Nb9NiSO21 (Fddd, #70) by ML-r2SCAN+rVV10 → predicted band gap 0.00 eV
Cs3O(PF6) (P4/mbm) by ML-r2SCAN+rVV10 → hole mass 3.6 m_e
body-centered tetragonal In (110)/tetragonal Mo2B (101) interface by ML-r2SCAN+rVV10 (remark: this method failed a lab check) → work of separation 2.83 J/m²
Be2GeO4 (Pc, #7), temperature: 300 by ML-r2SCAN → mean lattice thermal conductivity with one isotope of each element at 300 K by the Boltzmann equation in r2SCAN 49 W/(m K)
CdZnSeS (P-1) by ML-r2SCAN and r2SCAN+rVV10 → static dielectric constant 9.3
FePdS (P21/m, #11), S–Pd antisite pair, charge: 0 by ML-r2SCAN → energy to exchange two nearby atoms 2.71 eV
PdGe3O8 (Immm), (010) surface by ML-r2SCAN → ionization energy 7.75 eV
amorphous SiO2/HfO2 with an oxide layer of Te, at 10.9×10¹⁴ cations/cm² by ML-r2SCAN (remark: a learned potential made the glass; this method failed a lab check; the HfO2 is largely crystalline) → threshold shift -0.913 V